# Values estimated by a neural network for known or invented materials (not first-principles results)

## Ga3O7Sb (R3m)
ML-r2SCAN results
ε(0): 9.6

## ScAl4Sb5 (Imm2)
ML-r2SCAN and r2SCAN+rVV10 results
ε(0): 12.4

## Mo4SnBa3O16 (Pbcn)
ML-r2SCAN results
ε(0): 13.0

## Sr2B2O5 (P21/c)
ML-r2SCAN results
ε(0): 7.4

## DyLaO3 (P3m1)
ML-PBE0 results
ε(0): 23.0

## Cu2ZnGeO5 (C2/m)
ML-r2SCAN+U, with HSE06's ε∞ results
ε(0): 9.0

## BiFeSr2O5 (Imma)
ML-r2SCAN+U and HSE06 results
ε(0): 26.1

## NiSrC2 (Amm2)
ML-r2SCAN results
ε(0): 16.7

## InCuSb2S5 (P-1)
ML-r2SCAN and r2SCAN+rVV10 results
ε(0): 28.5

## YAsO4 (I41/amd)
ML-HSE06 results
ε(0): 9.3

## Sn3TeS8 (P21/c)
ML-r2SCAN and r2SCAN+rVV10 results
ε(0): 21.4

## CuAl2SbS5 (Pnma)
ML-r2SCAN+rVV10 results
ε(0): 15.4

## CsMoSbO6 (Ima2)
ML-r2SCAN results
ε(0): 17.3

## orthorhombic NiPr2O4 (Cmce)
ML-r2SCAN+U+rVV10 and HSE06 results
ε(0): 28.2

## ZnSr2O3 (C2/c)
ML-HSE06 results
ε(0): 16.3

## Hf2ScNaS6 (P-31m)
ML-r2SCAN and r2SCAN+rVV10 results
ε(0): 17.4